At the ML-HSEsol level, Hg3CdCu2S2Cl6 (P-1) shows an ε_s of 10.